Estimates, from a fitted model

compound | ML-estimated band gap energy [electron volts]
In0.84Al0.16As (space group F-43m), 0.74
Ca9Sm6Fe2W3O30, 2.34
ClEr2H2P (space group P-3m1, #164), 2.02
Rb2Zr3Sc3Ag17S20, 1.60
Na3ZrF7, 8.14
Ag10Zn4Si4Se17, 2.11
TlZn2CdS4 (space group I-42m, #121), 2.40
Li2Zr3O7, 5.28
MgCa4Ge2N6, 3.08
Li3Dy0.25Yb0.75O4 (space group P2/c), 3.00
KBiSe1.2S0.8, 1.05
CsBaF3, 9.84
H2MoO3S, 2.71
CaS0.8Se0.2, 4.21
K2NaLuBr6, 5.51
SrCdGeSe4, 2.45
Y3Ni0.4Co0.1SiS7 (space group P63, #173), 1.90
Cd0.6Hg0.2In2.1Ag0.1Te4, 0.92
CeRb2P2S7, 2.43
RbCsCl2 (space group Cmcm, #63), 8.00
BiI0.47OCl0.53, 1.97
Fe0.2Co0.8Al2O4, 3.49
Y2Pt4O11, 1.99
Ca3Al2Ge3Se12, 2.24